At the ML-r²SCAN+U+rVV10 level, C2 Ge3 Li24 Mn10 O33 (Cm, #8) shows a predicted energy band gap of 1.92 eV.